Q: What does an ML model of a learned potential give for SiO2-MgO-TiO2 glass (20 mol% MgO and 9 mol% TiO2, balance SiO2)?
A: The mass per unit volume is 2.38 g/cm^3.

Task: estimate the ML model of a learned potential result for Ge59Te41 glass.
Answer: mass per unit volume 5.26 g/cm^3

Task: estimate the ML model of a learned potential result for Si0.85Y0.15OxNy glass (N/(N+O) = 0.09).
Answer: mass per unit volume 2.71 g/cm^3

Task: estimate the ML model of a learned potential result for amorphous La67Si25Sc8 oxynitride with 32% N.
Answer: mass per unit volume 5.41 g/cm^3

Task: estimate the ML model of a learned potential result for amorphous Si47Sr29Mg24 oxide.
Answer: mass per unit volume 3.23 g/cm^3

Task: estimate the ML model of a learned potential result for Si0.63Mg0.37OxNy glass (N/(N+O) = 0.19).
Answer: mass per unit volume 2.64 g/cm^3

Task: estimate the ML model of a learned potential result for amorphous Al57Si32La11 oxynitride with 11% N.
Answer: mass per unit volume 3.26 g/cm^3

Task: estimate the ML model of a learned potential result for La0.57Si0.3Ti0.13OxNy glass (N/(N+O) = 0.33).
Answer: mass per unit volume 5.19 g/cm^3

Task: estimate the ML model of a learned potential result for Te61Ge20Ta19 glass.
Answer: mass per unit volume 5.52 g/cm^3

Q: What does an ML model of a learned potential give for As42S38Si20 glass?
A: The mass per unit volume is 2.78 g/cm^3.

Task: estimate the ML model of a learned potential result for Si0.51Al0.42Ti0.07OxNy glass (N/(N+O) = 0.17).
Answer: mass per unit volume 2.67 g/cm^3

Task: estimate the ML model of a learned potential result for amorphous Si59Ni41 oxynitride with 8% N.
Answer: mass per unit volume 2.84 g/cm^3